| formula | space group | system | functional | isochoric volumetric heat capacity [MJ/(m³ K)] |
|---|---|---|---|---|
| CoSr₃ON₂ | P4/mmm, tetragonal | at 300 K | ML-r2SCAN | 2.03 |
| BaH2 | P42/mnm | at 300 K | ML-r2SCAN | 1.21 |
| Ba3Mn3Zn3In2Ga6Te17 | Fdd2 | at 300 K | ML-r2SCAN+rVV10 | 1.27 |
| Ba2MgSbN | P21/m | at 300 K | ML-r2SCAN+rVV10 | 1.32 |
| SnGaON | Pca2₁, orthorhombic | at 300 K | ML-r2SCAN+rVV10 | 2.02 |
| CsRb₂AsO₄ | Cmc2₁, orthorhombic | at 300 K | ML-r2SCAN | 1.59 |
| C₁₁H₉N₅O₆ | P1̄, triclinic | at 300 K | ML-r2SCAN+rVV10 | 1.87 |
| MgSb₂Se₄ | Fd3̄m, cubic | at 300 K | ML-r2SCAN | 1.41 |
| CdMnSr₂O₅ | Ima2, orthorhombic | at 300 K | ML-r2SCAN+U | 2.51 |
| PrKGeSe₄ | P2₁, monoclinic | at 300 K | ML-r2SCAN+rVV10 | 1.37 |
| Be₃MgTe₄ | P4̄3m, cubic | at 300 K | ML-r2SCAN | 1.42 |
| Al₆Sc₄MgO₁₆ | C2, monoclinic | at 300 K | ML-r2SCAN | 2.71 |